Machine-learning estimates, not calculations

[surrogate r2SCAN+rVV10] P4/mmm FeNi (100)/Pbcn CaB2O4 (001) (remark: this method failed a lab check: work of separation): interface separation energy = 0.6 J m⁻²
[surrogate r2SCAN+rVV10] I-42d AgInSe2 (101)/Fm-3m NaI (110): interface separation energy = 0.3 J m⁻²
[surrogate r2SCAN+rVV10] P63/mmc Zr (0001)/Pm-3m TmAu (111): interface separation energy = 2.8 J m⁻²
[surrogate r2SCAN+rVV10] P63/mmc PtSb (10-10)/Pmmn Cu3Al (100): interface separation energy = 1.6 J m⁻²
[surrogate r2SCAN+rVV10] I4/mmm Bi2O2Se (112)/Pnma TaVO5 (100): interface separation energy = 0.4 J m⁻²
[surrogate r2SCAN+rVV10] P6/mmm YSi2 (11-20)/R-3m RbSmSe2 (10-14) (remark: this method failed a lab check: work of separation): interface separation energy = 0.5 J m⁻²
[surrogate r2SCAN+rVV10] P21/c SrNb2O6 (010)/Fm-3m BaF2 (110): interface separation energy = 0.7 J m⁻²
[surrogate r2SCAN+rVV10] Fm-3m ErAs (100)/Pm-3m LuMg (100): interface separation energy = 1.9 J m⁻²
[surrogate r2SCAN+rVV10] Pm-3m SrMg(100) on R-3m Ba2PCl(10-14) (remark: this method failed a lab check: work of separation): interface separation energy = 0.7 J m⁻²
[surrogate r2SCAN+rVV10] P-3m1 ZrTe2 (0001)/I4/mcm BaTe2 (112) (remark: this method failed a lab check: work of separation): interface separation energy = 0.4 J m⁻²
[surrogate r2SCAN+rVV10] Fm-3m Al (100)/P-3m1 Ho2O2Se (01-11) (remark: this method failed a lab check: work of separation): interface separation energy = 1.1 J m⁻²
[surrogate r2SCAN+rVV10] P4/mmm TaRu (110)/I4/mmm In (001): interface separation energy = 2.7 J m⁻²
[surrogate r2SCAN+rVV10] Tl (0001)/CuAl2-type Mo2B (101) (remark: this method has passed no lab check, and failed one on pairs that react): work of interfacial separation per unit area = 2 J m⁻²
[surrogate r2SCAN+rVV10] Fm-3m Pt (110)/Pm-3m ScPt (110): interface separation energy = 4.3 J m⁻²
[surrogate r2SCAN+rVV10] I4/mcm Ta2Ni (211)/P-3m1 PtSe2 (0001): interface separation energy = 2.1 J m⁻²
[surrogate r2SCAN+rVV10] I4/mcm CuAl2 (211)/Pm-3m LaMg (111): interface separation energy = 2.2 J m⁻²